These calculated values have been blurred a little, so none is exact.

System: 1L-PtSSe/1L-WSeTe (remark: this method failed a lab check: barrier for holes); functional: approximate r2SCAN+rVV10 with HSE06 band edges; hole barrier from WSeTe into PtSSe: about 1.03 eV.
The approximate r2SCAN+rVV10 with HSE06 band edges value of the electron barrier from CsAgO into InGa₃N₄ for an InGa₃N₄(010) (Cm) [wurtzite (11-20)]/CsAgO(100) (I4/m) junction is -1.07 eV.
The pairing energy for Fermi energy at mid-gap (positive if bound) obtained with approximate DFT-HSE06 for a nearest-neighbor Ge_C–O_C pair in cubic diamond (carbon) is 2.5 eV.
For the energy of the interstitial configuration in the interior of the Si₀.₂₅Ge₀.₇₅ layer, measured from the primary interface site for Na in an interfacial interstitial site of the Ge-on-Si₀.₂₅Ge₀.₇₅(001) heterostructure (1.59×10¹⁴ per cm²) (remark: the alloy is an ordered stand-in), the approximate DFT-r2SCAN value is about -0.01 eV.
For In substituting for Si in plane 4 (site 8, 4 Si neighbors) at the a-Ti₀.₅₀Si₀.₅₀/Si interface, wide sample 9, the change in electron barrier height (ΔΦB,n) expected from approximate HSE06 + SOC is 0.63 eV.
If approximate r2SCAN with HSE06 band edges is used for silver on top of InGaP₂(110) (remark: this method failed a lab check: a barrier's change between two contacts on one III–V crystal; this method failed a lab check: a barrier's change between two nitrides or other such compounds on Si or Ge), the resulting p-type SBH is about 0.92 eV.
The approximate DFT-HSE06 number for the substitutional impurity energy in the bulk of the germanium, referenced to the principal interfacial site of Te substituting for Ge at the interface between GaAs and the Ge(110) substrate (1.46×10¹⁴ per cm²) is 0.3 eV.
According to approximate DFT-r2SCAN, the upper bound to the energy barrier for migration in three dimensions for H diffusing interstitially in trigonal silicon(IV) oxide (SiO₂) (No. 154, α-quartz, q = +1) equals about 0.50 eV.
Result for Sb for Ge in plane 4 (site 3, with 1 Ge and 3 Si as neighbours) at a contact of amorphous Ti0.50(Si,Ge)0.50 on Si0.5Ge0.5, sample 6, approximate r2SCAN (VASP, relaxed, k points: 4, spin orbit: False) level, change in electron barrier height (ΔΦB,n): about -0.70 eV.
With approximate DFT-r2SCAN, the migration energy barrier along the [0 0 1] direction for Al migration by the interstitial mechanism in Si3N4 (P63/m, β-phase, charge +3) is 0.95 eV.
The short answer is that the approximate DFT-HSE06 metastable (0/-) level relative to the valence band maximum for a nearest-neighbor Si_Ga–v_In pair in monoclinic indium gallium zinc oxide (InGaZnO₄) (No. 10, an ordered alloy) (remark: Si_Ga–v_In(0) can rearrange into a lower defect; Si_Ga–v_In can rearrange into a lower defect) is 1.5 eV.
Property: metastable (+/0) level's depth below the conduction band minimum; system: a nearest-neighbor Ga_Zn–v_Zn pair in monoclinic indium gallium zinc oxide (InGaZnO₄) (No. 10, an ordered alloy); approximate DFT-HSE06 value: about 2.3 eV.
For largely disordered Tl3Ni on amorphous ZrO2 (remark: a learned potential made the glass), we find the approximate DFT-r2SCAN rigid work of separation to be about 0.3 J m⁻².
The electron barrier from Bi₂Te₂Se into PtSe₂ that approximate r2SCAN+rVV10 with HSE06 band edges assigns to 1L-platinum diselenide/1L-Bi₂Te₂Se is 0.69 eV.
The approximate r2SCAN+rVV10 with HSE06 band edges data give the hole barrier from Bi₂Te₂S into Ca(OH)₂ for 1L-calcium hydroxide/1L-Bi₂Te₂S (remark: this method failed a lab check: barrier for holes) as 0.8 eV.
Result for the O-doped Mo Σ5(310) grain boundary (interstitial site 1, 2× cell), approximate r2SCAN (VASP, on a learned potential's structure, coarse mesh) level, average segregation energy per defect: -2.1 eV.
When As on Si's site next to B on Ge's site in zinc-blende SiGe (F-43m, an ordered alloy) is treated with approximate DFT-HSE06, the pairing energy for neutral defects (positive if bound) is 1.91 eV.
